Predictions of a model fitted to DFT for possibly hypothetical materials (not calculations)

Crystal & Method & Remark & Result \\
\hline
film of BePd on Ge(111) & ML-r²SCAN & - & interface energy 0.6 J m⁻² \\
amorphous B38Zr37Si25 oxynitride with 47% N & ML-r²SCAN & a learned potential made the glass & static dielectric constant 13 \\